# Approximate values from a learned model for materials that may not exist

compound, symmetry, case, theory, remark, ionization energy [eV]
Si3CuO6 (010), P-1, from the bulk band edges, ML-HSE06, -, 6.58
Au3GaF12 (01-11), R-3c, from the bulk band edges, ML-r2SCAN, -, 9.79
Cu3Zn2Zr3La8O24 (001), Cmcm, from the bulk band edges, ML-r2SCAN, -, 5.19
BiZrSbO6, P-31c, "(30-31) surface, from the bulk band edges", ML-HSE06, -, 6.82
BeNa2GeS4 (121), I-4, from the bulk band edges, ML-r2SCAN, -, 6.38
Cd2HgSrF8 (130), Pmmm, from the bulk band edges, ML-r2SCAN, -, 7.89
Li2Dy2BeSe5, C2, "(10-1) surface, from the bulk band edges", ML-HSE06, 4f levels left out, 5.68
TaScO4 (001), P2_1/c, from the bulk band edges, ML-r2SCAN, -, 6.74
BaV2(P2O7)2, P-1, "(100) surface, from the bulk band edges", ML-HSE06, -, 7.72
K2Te2O7 (001), P2/m, from the bulk band edges, ML-HSE06, -, 6.80
BiLu23Sr12O48 (010), Cm, from the bulk band edges, ML-r2SCAN, -, 3.86
AlAg2BTe4 (001), I-42m, from the bulk band edges, ML-r2SCAN+rVV10, -, 4.38
SnHf3O8 (310), I4_1/a, from the bulk band edges, ML-HSE06, -, 8.25
Zn4Se3S, Pmm2, "(012) surface, from the bulk band edges", ML-r2SCAN+rVV10, -, 5.98
CsSi3BP4 (1-10), P1, from the bulk band edges, ML-HSE06, -, 4.55
PuLa3K3O8 (21-34), R-3m, from the bulk band edges, ML-HSE06, -, 4.03